Estimates, from a fitted model

compound | ML-estimated thermal conductivity [W/(m K)]
GePbS2, 0.84
Ga4ZnTeSb4, 6.9
HfLa2Se5 [Pnma, no. 62], 1.10
MgHg2C3.9Nb0.1Br2O4, 1.67
Cu3NbS3.57Se0.43, 2.91
VI5 [C2/c, no. 15], 0.69
Fe2S3, 5.1
K0.95Rb0.05SbS2, 1.29
MgSiS3, 2.91
Sm3NbO7, 0.97
Hg2MoSe4, 0.79
CdZrS3, 1.72
TlYTi2O6, 1.71
TlKTe, 0.62
C0.3N0.7, 8.8
NbNi0.75Fe0.25Te5, 6.5
CuIrSeO, 3.61
Co2GeO5, 7.2
Mg0.23Tm0.001Mo1.769O4, 6.2
SiAg8GeSeS7, 0.215
IrSn0.3Sb2.7 [Im-3], 7.3
Zr3Hg4S10, 0.98
S2Br, 1.96
Na0.5Ge0.4Sn0.6Pb1.75S4, 0.50
Sn0.3021Ti0.7049S2 [P-3m1], 3.71
Pr0.47Yb1.53Si2O7, 3.55
SrFPbAuS3, 0.64
MnSnAs1.04P0.96, 5.2
Mg2Ge0.26Si0.74, 4.01
BeAl1.98Cr0.02O4, 28.6
LiAlS2, 10.4
Sr3H6W2O12, 1.43